Machine-learning estimates, not calculations

At the estimated r2SCAN+rVV10 level, a Sr (0001) (P6_3/mmc)/SrAg5 (10-10) (P6/mmm) junction shows a work of separation per unit area of 1.5 J/m².

According to estimated r2SCAN+rVV10, a Co2FeAl (110) (Fm-3m)/SrAu2O4 (110) (I4_1/a) junction (remark: this method failed a lab check: work of separation) has a work of separation per unit area of 3.5 J/m².